These calculated values have been blurred a little, so none is exact

We ran approximate HSE06 on As on Si's site next to N on C's site in 4H-SiC [P63mc] and found that its pair binding energy for neutral defects (positive means attraction) is 1.34 eV.